Properties predicted by machine learning for materials that may not exist

According to ML-r2SCAN, Y2Al2Sn2C in C2/m has an electronic density of states at the Fermi level N(E_F) of 0.189 per eV per atom.